ML-r2SCAN+U+rVV10 gives Rb2WBr4Cl2 [C2/m] a hole mass of 3.6 m_e.
ML-r2SCAN meta-GGA predicts that CuGa2O4 [P4122] has a hole mass of 11.2 m_e.
ML-HSE06 with spin-orbit coupling where it matters, averaged at 300 K, over all directions gives SrMgSbH [P63mc] a mean hole mass in HSE06 of 0.56 mₑ.
ML-r2SCAN meta-GGA gives Ra6Zr3MnPt6O26 [P-1, no. 2] a hole mass of 6.6 m_e.
ML-r2SCAN+rVV10 gives C4H4MnN8O2 [P21/c] a hole mass of 11.4 m_e.
ML-r2SCAN+rVV10 gives Cs5La9Y6Ge5Te21S14 [P63, no. 173] a hole mass of 1.19 m_e.
ML-r2SCAN+rVV10 predicts that C9H10N2 [P21] has a hole mass of 6.5 m_e.
ML-r2SCAN+rVV10 gives Cd4Te3Se [R3m, no. 160] a hole mass of 0.60 m_e.
ML-r2SCAN meta-GGA gives LaTeCl [P-6m2, no. 187] a hole mass of 0.82 m_e.
ML-r2SCAN meta-GGA gives Al3O3(PO4) [P1, no. 1] a hole mass of 7.5 m_e.
ML-r2SCAN meta-GGA predicts that AcMgAgAs2 [P3m1, no. 156] has a hole mass of 0.41 m_e.
ML-r2SCAN meta-GGA gives Sr(SeO4)2·3H2O [P63/m, no. 176] a hole mass of 11.8 m_e.
ML-r2SCAN meta-GGA predicts that Mg2In3TiS8 [R-3m, no. 166] has a hole mass of 8.3 m_e.
ML-r2SCAN meta-GGA predicts that Ni5(BO3)3F [Cm, no. 8] has a hole mass of 5.1 m_e.
ML-r2SCAN+rVV10 predicts that Cs3Nb2AsSe11 [Cc, no. 9] has a hole mass of 5.9 m_e.
ML-r2SCAN meta-GGA predicts that Cd3(BO3)2 [Pnnm, no. 58] has a hole mass of 1.67 m_e.